ML estimates for possibly hypothetical materials (not first-principles results).

compound; symmetry; theory; predicted VBM–CBM gap [eV]
Sc8TiZn3Pd6Pt4; P-3m1; ML-DFT-r2SCAN; 0.0